Approximate values: calculated results with some random noise added.

For an As–H defect pair (As_{Si}–H_{i}) in 4H-silicon carbide, approximate hybrid DFT (HSE06) gives the E_b (positive means attraction) for neutral defects as about 2.19 eV.
The approximate hybrid DFT (HSE06) number for the E_b (positive means attraction) for neutral defects of a Mg–N defect pair (Mg_{Si}–N_{C}) in 4H-silicon carbide (P6_3mc) is 4.0 eV.
With approximate hybrid DFT (HSE06), the E_b (positive means attraction) for neutral defects for a S–Cl defect pair (S_{Si}–Cl_{i}) in Si (silicon) is about 2.36 eV.
The approximate hybrid DFT (HSE06) prediction for the E_b (positive means attraction) for neutral defects of Na on Mg's site next to a vacancy of Mg in MgO (Fm-3m) is about 0.9 eV.
As for a F–Mg defect pair (F_{N}–Mg_{Ga}) in GaN (gallium(III) nitride), the E_b (positive means attraction) for neutral defects with approximate hybrid DFT (HSE06) comes out at about 3.75 eV.
Within the approximate hybrid DFT (HSE06) approximation, the E_b (positive means attraction) for neutral defects for a Li–H defect pair (Li_{Zn}–H_{i}) in ZnSe (zinc(II) selenide) takes the value about 3.0 eV.
Checked the approximate hybrid DFT (HSE06) E_b (positive means attraction) for neutral defects for a Zr–O defect pair (Zr_{Si}–O_{i}) in quartz (silicon dioxide) (P3_221) and got about 0.6 eV.
[approximate hybrid DFT (HSE06)] The E_b (positive means attraction) for neutral defects for a Zn–vacancy defect pair (Zn_{In}–V_{In}) in InP (indium(III) phosphide) (remark: Zn_In–v_In(0) can rearrange into a lower defect; the host may rearrange around Zn_In–v_In(0); Zn_In–v_In can rearrange into a lower defect; v_In(0) can rearrange into a lower defect; the host may rearrange around v_In(0); v_In can rearrange into a lower defect) is about 1.70 eV.
Turning to a Ca–Mg defect pair (Ca_{La}–Mg_{Al}) in rhombohedral perovskite LAO, the approximate hybrid DFT (HSE06) E_b (positive means attraction) for neutral defects amounts to 0.57 eV.
If approximate hybrid DFT (HSE06) is used for Be on Ga's site next to Zn on Ga's site in β-Ga2O3 (C2/m), the resulting E_b (positive means attraction) for neutral defects is about 1.1 eV.
Going by approximate hybrid DFT (HSE06), the E_b (positive means attraction) for neutral defects for a Si–Sn defect pair (Si_{Ga}–Sn_{In}) in InGaZnO4 (IGZO) (P2/m, ordered alloy) should be -0.2 eV.
Using approximate hybrid DFT (HSE06), we find that the E_b (positive means attraction) for neutral defects for an Al–Al defect pair (Al_{Si}–Al_{Si}) in Si (silicon) is 0.6 eV.
